# Neural-network predictions for materials that may not exist (not first-principles results)

ML-r2SCAN+rVV10 run on P-4m2 AlInP2(001) [zincblende (100)] on Pnnm FeSe2(010), fit 2 (remark: this method failed a lab check) finished: separation work = 0.93 J m-2
ML-r2SCAN+rVV10 run on tetragonal K₂PdCl₄(100)/TaN(101̄0) (P6̄m2) junction, fit 3 (remark: this method failed a lab check) finished: separation work = 0.23 J m-2
ML-r2SCAN+rVV10 run on trigonal TiSe₂(0001)/tetragonal AgYTe₂(001) junction (remark: this method failed a lab check) finished: separation work = 0.38 J m-2
ML-r2SCAN+rVV10 run on cubic Pd₃Sn(111)/cubic HfN(100) junction (remark: this method failed a lab check) finished: separation work = 2.56 J m-2
ML-r2SCAN+rVV10 run on trigonal Ta₂C(0001)/tetragonal Ba₂OTe(001) junction (remark: this method failed a lab check) finished: separation work = 1.05 J m-2
ML-r2SCAN+rVV10 run on cubic AuZn(111)/α-Ga(001) junction (remark: this method failed a lab check) finished: separation work = 1.99 J m-2
ML-r2SCAN+rVV10 run on R3m NiS(10-11) on P42/nmc HfO2(001) (remark: this method failed a lab check) finished: separation work = 0.65 J m-2
ML-r2SCAN+rVV10 run on tetragonal MnGa(101)/MgGa₄O₇(100) (C2/c) junction (remark: this method failed a lab check) finished: separation work = 1.71 J m-2
ML-r2SCAN+rVV10 run on rhombohedral GeTe(112̄0)/hexagonal AuSn(101̄0) junction, fit 2 (remark: this method failed a lab check) finished: separation work = 0.81 J m-2
ML-r2SCAN+rVV10 run on Pnma LaLuO3(001) on Fm-3m Au(111), fit 2 (remark: this method failed a lab check) finished: separation work = 1.23 J m-2
ML-r2SCAN+rVV10 run on hexagonal AuSn(0001)/orthorhombic antiperovskite Sr₃SiO(001) junction (remark: this method failed a lab check) finished: separation work = 1.85 J m-2
ML-r2SCAN+rVV10 run on orthorhombic Mo₂C(010)/β-SiB₃(110) junction (remark: this method failed a lab check) finished: separation work = 3.97 J m-2
ML-r2SCAN+rVV10 run on tetragonal SnO₂(100)/paraelectric BaAl₂O₄(0001) junction (remark: this method failed a lab check) finished: separation work = 1.66 J m-2
ML-r2SCAN+rVV10 run on tetragonal BaSrTi₂O₆(110) [perovskite (100)]/orthorhombic SrSnO₃(010) junction (remark: this method failed a lab check) finished: separation work = 3.06 J m-2
ML-r2SCAN+rVV10 run on hexagonal MoC(101̄0)/cubic Si(110) junction (remark: this method failed a lab check) finished: separation work = 3.43 J m-2
ML-r2SCAN+rVV10 run on tetragonal NbAs(001)/MnSi(011) (Pnma) junction, fit 3 (remark: this method failed a lab check) finished: separation work = 3.95 J m-2
ML-r2SCAN+rVV10 run on tetragonal NbP(001)/cubic ZnS(110) junction (remark: this method failed a lab check) finished: separation work = 2.30 J m-2
ML-r2SCAN+rVV10 run on Fd-3m C(100) on Pm-3m Sr3SnO(100) (remark: this method failed a lab check) finished: separation work = 2.47 J m-2
ML-r2SCAN+rVV10 run on Fd-3m MgAl2O4(111) on Fm-3m HoTe(100) (remark: this method failed a lab check) finished: separation work = 1.92 J m-2
ML-r2SCAN+rVV10 run on aragonite-type LaBO₃(101)/orthorhombic perovskite NaMgF₃(010) junction (remark: this method failed a lab check) finished: separation work = 1.09 J m-2
ML-r2SCAN+rVV10 run on fcc Ag(111)/wurtzite-derived Mg₂PN₃(100) junction (remark: this method failed a lab check) finished: separation work = 0.94 J m-2
ML-r2SCAN+rVV10 run on monoclinic CuAl(101̄)/fcc Al(110) junction (remark: this method failed a lab check) finished: separation work = 2.40 J m-2
ML-r2SCAN+rVV10 run on hexagonal BeO(112̄0)/cubic BAs(111)B junction, fit 2 (remark: this method failed a lab check) finished: separation work = 0.78 J m-2
ML-r2SCAN+rVV10 run on hexagonal MoTe₂(0001)/cubic ZnS(110) junction (remark: this method failed a lab check) finished: separation work = 0.27 J m-2
ML-r2SCAN+rVV10 run on pyrite-type PdAs₂(100)/orthorhombic SrZnO₂(100) junction, fit 2 (remark: this method failed a lab check) finished: separation work = 0.94 J m-2
ML-r2SCAN+rVV10 run on trigonal Ti₆O(0001)/cubic ZnS(100) junction (remark: this method failed a lab check) finished: separation work = 3.06 J m-2
ML-r2SCAN+rVV10 run on tetragonal Zr₃Te(100)/cubic GaSb(100) junction (remark: this method failed a lab check) finished: separation work = 2.45 J m-2
ML-r2SCAN+rVV10 run on cubic Rb₃AuO(100)/tetragonal AgTaF₆(001) junction, fit 3 (remark: this method failed a lab check) finished: separation work = 1.18 J m-2
ML-r2SCAN+rVV10 run on Pm-3m ScPd3(111) on P-31m SrSb2O6(10-11) (remark: this method failed a lab check) finished: separation work = 2.16 J m-2
ML-r2SCAN+rVV10 run on orthorhombic CaAg(001)/orthorhombic LaYO₃(100) junction (remark: this method failed a lab check) finished: separation work = 1.21 J m-2
ML-r2SCAN+rVV10 run on tetragonal TiAl₃(001)/cubic BaZrO₃(100) junction (remark: this method failed a lab check) finished: separation work = 1.87 J m-2
ML-r2SCAN+rVV10 run on Fm-3m Pt(111) on F-43m InP(100) (remark: this method failed a lab check) finished: separation work = 3.20 J m-2